Surrogate-model predictions for materials that may not exist:

* Ba2MgFe4Sn3 [P-4m2, no. 115]: ML-DFT-r2SCAN K0 52 GPa
* AgGaS2(101)/Ba2CaWO6(112) junction: ML-r2SCAN+rVV10 with HSE06 band edges ΔEv (AgGaS2 relative to Ba2CaWO6) 2.01 eV
* BaP2WN3O3 [P21]: ML-G0W0 with spin-orbit coupling estimated band gap 3.46 eV
* Sr3(BO3)P [P6_3/mmc, no. 194], P vacancy (VP): ML-DD-RSH-CAM (remark: further charges may be stable) (1+/0) charge transition level above the VBM 3.10 eV
* Ce2CoGa9Ge2 [P4/nmm, no. 129]: ML-DFT-r2SCAN intraband plasma frequency 2.84 eV
* Mn24Co5 [P-43m]: ML-DFT-r2SCAN rigidity modulus 61 GPa
* KTa0.5Sb0.5O3/SrHfO3 on SrHfO3(001): an ML model of a dielectric-dependent hybrid with spin–orbit coupling (remark: this method failed a lab check) ΔEv (KTa0.5Sb0.5O3 relative to SrHfO3) 0.13 eV
* YReNSeF2 (010) surface [P-1, no. 2], from the bulk band edges: ML-r2SCAN+rVV10 ionisation energy 5.14 eV
* amorphous Sr42Si29V29 oxide: ML-DFT-HSE06 (remark: a learned potential made the glass) estimated bandgap with tail states 4.52 eV
* CsCuCrBr6 [C2, no. 5]: ML-r2SCAN+U average electron effective mass 11.8 m_e
* SrYScTe4 [P2/m, no. 10]: ML-DFT-r2SCAN lattice contribution to the thermal conductivity at 300 K (directional average, single isotope per element, r2SCAN + BTE) 2.91 W m-1 K-1
* interface between Au(001) and ZnF2(110): ML-r2SCAN+rVV10 with HSE06 band edges n-SBH 1.44 eV
* ordered ZnTe0.125Se0.875 [F-43m, no. 216], N replacing Se (NSe): ML-DFT-HSE06 (remark: further charges may be stable) (0/1-) charge transition level above the VBM 0.08 eV
* Ba2FeCrO5 [I4mm, no. 107]: ML-DFT-HSE06 high-frequency dielectric constant 4.66
* Sc3GaS6 [Cmc21], Zr on Sc's site: ML-r2SCAN with HSE06 band edges (remark: further charges may be stable) (1+/0) charge transition level above the VBM 2.35 eV
* Mg2CON2 [C2/c]: ML-DFT-r2SCAN mh 1.84 m_e